Machine-learning estimates, not calculations

The C_O-P_O pair in θ-Al2O3 was studied in ML-HSE06, where its complex binding energy with E_F at mid-gap equals 2.11 eV. A Ba_Ga substitution next to gallium replacing a zinc atom in crystalline InGaZnO4, with Ga and Zn ordered in rows was studied in ML-predicted HSE06, where its equilibrium binding energy at the valence band's top equals -0.14 eV. The Te_N-V_Si pair in beta-Si3N4 was studied in ML-estimated HSE06, where its energy gain upon Te_N(+1) + v_Si(-1) → Te_N–v_Si(0) equals 6.03 eV. Within surrogate HSE06, a nearest-neighbor pair of a Fe interstitial and an extra, interstitial C atom in cubic BN is found to have a complex binding energy, C_i(+1) + Fe_i(+1) → C_i–Fe_i(+2) of 1.13 eV. Se on Si's site next to interstitial Fe in 4H-SiC was studied in surrogate HSE06, where its binding energy (positive if they attract) (Se_Si(+2) + Fe_i(+1) → Se_Si–Fe_i(+3)) equals -1.06 eV. Within ML-HSE06, the 1NN complex of a single C interstitial with Si on the Sn sublattice in rutile SnO2 in P42/mnm is found to have a binding energy of the pair in charge state 0 of 1.44 eV. Within ML-predicted HSE06, a complex of an As_N substitution and a Be_Al substitution in wurtzite AlN in P63mc is found to have a binding energy (positive if they attract) (As_N(0) + Be_Al(-1) → As_N–Be_Al(-1)) of 0.61 eV. Within ML-predicted HSE06, a complex of W on the Hf site and W in place of one Hf atom in monoclinic HfO2 is found to have a binding energy associated with W_Hf(-1) + W_Hf(-1) + e⁻ → W_Hf–W_Hf(-3) of 0.33 eV.